Typical value at room temperature, ML-estimated lattice part of the thermal conductivity of Zr₂S₅: 3.10 W/m·K